We used a machine-learned model to estimate what the named method would give for every value below; these are not calculations or measurements. Some random noise has been added.

We report the estimated r²SCAN energy of segregation (dopant at the optimal interface site minus dopant in the semiconductor) for the ErSi/Si (110) heterointerface hosting the S_i defect (remark: an idealized interface) as -2.7 eV.
The predicted solute segregation energy (energy with the dopant at its preferred interface site less that with it in the semiconductor) for substitutional C at the interface of Si (111) with an overlayer of WB2 (relaxed from COD 1510852) (remark: an idealized interface), using estimated r²SCAN, is -1.03 eV.
When substitutional B on the Si site where HfH2 meets Si (100) (remark: an idealized interface) is treated with estimated r²SCAN, the segregation energy per atom (most stable interface position minus a position inside the semiconductor) is about -1.2 eV.
The predicted bulk-to-interface segregation energy for a single Sb atom replacing Si in the interfacial region of HfRh (relaxed from COD 1522742)/Si (111) (remark: an idealized interface), using estimated r²SCAN, is -1.0 eV.
